Estimated by a model fitted to DFT

Task: estimate the ML-predicted r2SCAN+rVV10 result for orthorhombic PdSe2(001)/cubic RuSe2(100).
Answer: work per unit area to separate the interface into two free surfaces 0.85 J/m²

Task: estimate the ML-predicted r2SCAN+rVV10 result for SiO2(001) [I-42d]/trigonal CaZn2As2(0001).
Answer: work per unit area to separate the interface into two free surfaces 1.11 J/m²

Q: What does ML-predicted r2SCAN+rVV10 give for cubic HfB12(110)/cubic Lu2O3(110) (remark: this method failed a lab check: work of separation)?
A: The work per unit area to separate the interface into two free surfaces is 2.85 J/m².

Task: estimate the ML-predicted r2SCAN+rVV10 result for tetragonal IrO2(101)/hexagonal ZrB2(11-20).
Answer: work per unit area to separate the interface into two free surfaces 4.14 J/m²

Task: estimate the ML-predicted r2SCAN+rVV10 result for rhombohedral CuFeO2(01-12)/tetragonal Cu2HgSiTe4(001).
Answer: work per unit area to separate the interface into two free surfaces 0.7 J/m²

Q: What does ML-predicted r2SCAN+rVV10 give for tetragonal CuAl2(110)/orthorhombic Zn2PN3(100) (remark: this method failed a lab check: work of separation)?
A: The work per unit area to separate the interface into two free surfaces is 1.6 J/m².

Q: What does ML-predicted r2SCAN+rVV10 give for hexagonal WC(10-10)/tetragonal MnPd(101)?
A: The work per unit area to separate the interface into two free surfaces is 3.24 J/m².

Task: estimate the ML-predicted r2SCAN+rVV10 result for Hf(0001)/HfGeO4(112) (scheelite structure) (remark: this method failed a lab check: a work of adhesion's change between two substrates).
Answer: reversible work per unit area to separate the interface into two free surfaces 3.42 J/m²

Task: estimate the ML-predicted r2SCAN+rVV10 result for Cmcm HfGe2(001) on I4/mmm In(001).
Answer: work per unit area to separate the interface into two free surfaces 1.31 J/m²

Q: What does ML-predicted r2SCAN+rVV10 give for P4/nmm InBi(001) on I4/mmm WSi2(001)?
A: The work per unit area to separate the interface into two free surfaces is 1.01 J/m².

Q: What does ML-predicted r2SCAN+rVV10 give for tetragonal Ta4N5(001)/cubic TiN(100)?
A: The work per unit area to separate the interface into two free surfaces is 2.12 J/m².

Task: estimate the ML-predicted r2SCAN+rVV10 result for Pmmn RuB2(100) on P63/mmc Nb2AlC(0001).
Answer: work per unit area to separate the interface into two free surfaces 5.08 J/m²

Task: estimate the ML-predicted r2SCAN+rVV10 result for hexagonal Lu(0001)/orthorhombic LaYO3(100) (remark: this method failed a lab check: work of separation).
Answer: work per unit area to separate the interface into two free surfaces 2.17 J/m²

Task: estimate the ML-predicted r2SCAN+rVV10 result for rhombohedral NaN3(11-20)/cubic LiF(100).
Answer: work per unit area to separate the interface into two free surfaces 0.34 J/m²

Task: estimate the ML-predicted r2SCAN+rVV10 result for tetragonal NbAs(101)/rhombohedral PtCoO2(01-12).
Answer: work per unit area to separate the interface into two free surfaces 2.71 J/m²

Task: estimate the ML-predicted r2SCAN+rVV10 result for cubic InSb(111)A/cubic K2SiF6(111).
Answer: work per unit area to separate the interface into two free surfaces 0.24 J/m²